- junction between In0.1875Al0.0625Ga0.75As and In0.625Al0.375P grown on In0.375Al0.625As(001): ML-HSE06 + spin-orbit coupling (remark: this method failed a lab check) band offset CBM(In0.625Al0.375P) − CBM(In0.1875Al0.0625Ga0.75As) 0.60 eV
- junction between MgSe0.625Te0.375 and AlSb grown on InP(001): ML-HSE06 + spin-orbit coupling (remark: this method failed a lab check) band offset CBM(AlSb) − CBM(MgSe0.625Te0.375) -0.02 eV
- junction between Al0.75Ga0.25N and In0.0625Al0.6875Ga0.25N grown on GaN(0001): ML-HSE06 + spin-orbit coupling (remark: this method failed a lab check) band offset CBM(In0.0625Al0.6875Ga0.25N) − CBM(Al0.75Ga0.25N) -0.32 eV
- junction between Hg0.0625Mg0.9375S and Ge grown on GaAs(110): ML-HSE06 + spin-orbit coupling (remark: this method failed a lab check) band offset CBM(Ge) − CBM(Hg0.0625Mg0.9375S) -0.20 eV
- junction between Al0.875Ga0.125Sb and Si grown on InP(001): ML-HSE06 + spin-orbit coupling (remark: this method failed a lab check) band offset CBM(Si) − CBM(Al0.875Ga0.125Sb) -0.84 eV
- junction between Al0.1875Ga0.8125As0.625Sb0.375 and AlAs0.5625Sb0.4375 grown on InP(001): ML-HSE06 + spin-orbit coupling (remark: this method failed a lab check) band offset CBM(AlAs0.5625Sb0.4375) − CBM(Al0.1875Ga0.8125As0.625Sb0.375) 0.28 eV
- junction between In0.125Ga0.875As and Si0.9375Ge0.0625 grown on Si(001): ML-HSE06 + spin-orbit coupling (remark: this method failed a lab check) band offset CBM(Si0.9375Ge0.0625) − CBM(In0.125Ga0.875As) -0.26 eV
- Zn0.6875Cd0.3125S/In0.375Ga0.625P on Ge(001): ML-HSE06 + spin-orbit coupling (remark: this method failed a lab check) band offset CBM(In0.375Ga0.625P) − CBM(Zn0.6875Cd0.3125S) 0.26 eV
- junction between In0.1875Ga0.8125As and In0.5Ga0.5P grown on GaAs(001): ML-HSE06 + spin-orbit coupling (remark: this method failed a lab check) band offset CBM(In0.5Ga0.5P) − CBM(In0.1875Ga0.8125As) 0.37 eV
- junction between In0.25Ga0.75As0.4375P0.5625 and In0.0625Al0.9375As grown on GaAs(110): ML-HSE06 + spin-orbit coupling (remark: this method failed a lab check) band offset CBM(In0.0625Al0.9375As) − CBM(In0.25Ga0.75As0.4375P0.5625) 0.04 eV
- junction between In0.9375Al0.0625P and GaP0.3125Sb0.6875 grown on GaAs0.4375Sb0.5625(110): ML-HSE06 + spin-orbit coupling (remark: this method failed a lab check) band offset CBM(GaP0.3125Sb0.6875) − CBM(In0.9375Al0.0625P) 0.33 eV
- junction between AlSb and CdS0.9375Te0.0625 grown on GaSb(001): ML-HSE06 + spin-orbit coupling (remark: this method failed a lab check) band offset CBM(CdS0.9375Te0.0625) − CBM(AlSb) -1.19 eV
- Hg0.6875Cd0.3125S/Hg0.125Mg0.875Se on InP(001): ML-HSE06 + spin-orbit coupling (remark: this method failed a lab check) band offset CBM(Hg0.125Mg0.875Se) − CBM(Hg0.6875Cd0.3125S) 1.39 eV
- junction between Si0.75Ge0.25 and In0.375Ga0.625P grown on InP(001): ML-HSE06 + spin-orbit coupling (remark: this method failed a lab check) band offset CBM(In0.375Ga0.625P) − CBM(Si0.75Ge0.25) 0.59 eV
- junction between ZnSe0.8125Te0.1875 and InAs0.6875P0.3125 grown on In0.875Ga0.125As(001): ML-HSE06 + spin-orbit coupling (remark: this method failed a lab check) band offset CBM(InAs0.6875P0.3125) − CBM(ZnSe0.8125Te0.1875) -0.64 eV
- Zn0.25Cd0.75Se/CdSe0.5Te0.5 on InAs(001): ML-HSE06 + spin-orbit coupling (remark: this method failed a lab check) band offset CBM(CdSe0.5Te0.5) − CBM(Zn0.25Cd0.75Se) 0.17 eV
- In0.1875Al0.0625Ga0.75As/In0.1875Al0.8125P on GaAs(110): ML-HSE06 + spin-orbit coupling (remark: this method failed a lab check) band offset CBM(In0.1875Al0.8125P) − CBM(In0.1875Al0.0625Ga0.75As) 0.07 eV
- junction between Zn0.375Cd0.625Se and InAs grown on In0.5625Ga0.4375As(110): ML-HSE06 + spin-orbit coupling (remark: this method failed a lab check) band offset CBM(InAs) − CBM(Zn0.375Cd0.625Se) -0.28 eV
- junction between In0.125Ga0.875Sb and Hg0.3125Mg0.6875S0.875Te0.125 grown on InAs(001): ML-HSE06 + spin-orbit coupling (remark: this method failed a lab check) band offset CBM(Hg0.3125Mg0.6875S0.875Te0.125) − CBM(In0.125Ga0.875Sb) -0.28 eV
- junction between In0.125Al0.875P and Al0.8125Ga0.1875N grown on In0.125Ga0.875N(0001): ML-HSE06 + spin-orbit coupling (remark: this method failed a lab check) band offset CBM(Al0.8125Ga0.1875N) − CBM(In0.125Al0.875P) 0.87 eV
- Hg0.6875Zn0.3125Te/MgTe on CdTe(001): ML-HSE06 + spin-orbit coupling (remark: this method failed a lab check) band offset CBM(MgTe) − CBM(Hg0.6875Zn0.3125Te) 1.69 eV
- junction between Al0.625Ga0.375As0.8125Sb0.1875 and Si0.71875Ge0.28125 grown on Si0.75Ge0.25(001): ML-HSE06 + spin-orbit coupling (remark: this method failed a lab check) band offset CBM(Si0.71875Ge0.28125) − CBM(Al0.625Ga0.375As0.8125Sb0.1875) -0.20 eV
- junction between Al0.1875Ga0.8125N and In0.375Al0.625N grown on AlN(10−10): ML-HSE06 + spin-orbit coupling (remark: this method failed a lab check) band offset CBM(In0.375Al0.625N) − CBM(Al0.1875Ga0.8125N) -0.68 eV
- In0.25Ga0.75As0.625P0.375/In0.6875Ga0.3125P on In0.125Al0.875As(001): ML-HSE06 + spin-orbit coupling (remark: this method failed a lab check) band offset CBM(In0.6875Ga0.3125P) − CBM(In0.25Ga0.75As0.625P0.375) 0.04 eV
- junction between Si0.375Ge0.625 and Ge0.9375Sn0.0625 grown on Si0.3125Ge0.6875(001): ML-HSE06 + spin-orbit coupling (remark: this method failed a lab check) band offset CBM(Ge0.9375Sn0.0625) − CBM(Si0.375Ge0.625) 0.10 eV
- junction between Zn0.1875Mg0.8125S and AlAs0.8125Sb0.1875 grown on InP(001): ML-HSE06 + spin-orbit coupling (remark: this method failed a lab check) band offset CBM(AlAs0.8125Sb0.1875) − CBM(Zn0.1875Mg0.8125S) -0.14 eV
- junction between In0.3125Al0.6875N and Mg0.25Zn0.75O grown on GaN(0001): ML-HSE06 + spin-orbit coupling (remark: this method failed a lab check) band offset CBM(Mg0.25Zn0.75O) − CBM(In0.3125Al0.6875N) 0.17 eV
- junction between Al0.375Ga0.625As0.8125P0.1875 and GaAs grown on GaAs(110): ML-HSE06 + spin-orbit coupling (remark: this method failed a lab check) band offset CBM(GaAs) − CBM(Al0.375Ga0.625As0.8125P0.1875) -0.33 eV
- junction between Si0.6875Ge0.1875Sn0.125 and Si0.15625Ge0.84375 grown on Si(110): ML-HSE06 + spin-orbit coupling (remark: this method failed a lab check) band offset CBM(Si0.15625Ge0.84375) − CBM(Si0.6875Ge0.1875Sn0.125) 0.31 eV
- Si0.75Ge0.125Sn0.125/GaAs0.125P0.625Sb0.25 on GaAs(110): ML-HSE06 + spin-orbit coupling (remark: this method failed a lab check) band offset CBM(GaAs0.125P0.625Sb0.25) − CBM(Si0.75Ge0.125Sn0.125) 0.55 eV
- junction between Zn0.4375Cd0.5625Se and MgSe0.75Te0.25 grown on ZnTe(110): ML-HSE06 + spin-orbit coupling (remark: this method failed a lab check) band offset CBM(MgSe0.75Te0.25) − CBM(Zn0.4375Cd0.5625Se) 1.11 eV
- junction between In0.3125Ga0.6875P0.25Sb0.75 and In0.3125Ga0.6875As grown on InP(001): ML-HSE06 + spin-orbit coupling (remark: this method failed a lab check) band offset CBM(In0.3125Ga0.6875As) − CBM(In0.3125Ga0.6875P0.25Sb0.75) -0.56 eV